Machine-learning estimates, not calculations

HfO2 [Pca21], Mn on Hf's site next to Ta on Hf's site; ML-HSE06 hybrid DFT (remark: shallow levels aren't counted); E(2−/−) - E_VBM 4.73 eV
4H-SiC [P63mc], F on C's site next to interstitial Li; ML-HSE06 hybrid DFT (remark: shallow levels aren't counted); E(0/+) - E_VBM 2.25 eV